Estimated by a model fitted to DFT

formula	space group	case	theory	remark	result
rhombohedral LaAlO3	-	+3 state of Fe interstitial	estimated r2SCAN	-	diffusion barrier 2.04 eV
SiC	F-43m	migration of interstitial rhenium, 3C, charge +2	ML-estimated r2SCAN	-	activation energy for migration 1.97 eV
α-quartz SiO2	P3221	S_O-F_i pair	ML-HSE06	shallow levels aren't counted	thermodynamic charge transition level (0/-1) from the valence band 3.44 eV
polar orthorhombic HfO2	-	K on Hf's site next to N on O's site	estimated HSE06	shallow levels aren't counted	thermodynamic 0/-1 level above the valence band 2.44 eV
wurtzite ZnO	P63mc	Li on Zn's site next to interstitial Fe	ML-HSE06	-	energy released by the reaction Li_Zn(-1) + Fe_i(+1) → Li_Zn–Fe_i(0) 1.05 eV
bixbyite Y2O3	-	C_i defect adjacent to Zr on the Y sublattice	surrogate HSE06	-	charge-neutral pair binding energy 2.28 eV
2H-WSe2	P63/mmc	zinc at a tungsten site beside sulfur on the selenium site	ML-HSE06	shallow levels aren't counted	ε(0/-1) referenced to the valence band edge 0.43 eV
zinc-blende CdTe	-	one As atom in place of a host Cd atom and S on the Te sublattice on neighbouring sites	estimated HSE06	-	complex binding energy, As_Cd(+1) + S_Te(0) → As_Cd–S_Te(+1) 0.34 eV
baddeleyite (ZrO2)	-	one Be atom in an interstitial position and a single Sc atom replacing Zr side by side	estimated HSE06	-	E_B (neutral) 3.84 eV
Hf0.5Zr0.5O2 in hafnia's polar orthorhombic form, with Hf and Zr in alternate (001) planes	-	Mn interstitial with charge 0	ML-estimated r2SCAN	-	long-range migration barrier 1.66 eV
Ge	-	+1 state of mobile interstitial Sb, diamond-cubic	ML-estimated r2SCAN	-	migration energy 0.78 eV
Y3Al5O12	Ia-3d	S hopping via vacancies, garnet, on O's site, paired with a vacancy of O, charge 0	ML-estimated r2SCAN	-	migration barrier 3.65 eV